Estimated by a model fitted to DFT

- monoclinic HfO2, N at an O site beside Be substituting for Hf: ML-predicted HSE06 binding energy for Be_Hf(-2) + N_O(-1) → Be_Hf–N_O(-3) -0.58 eV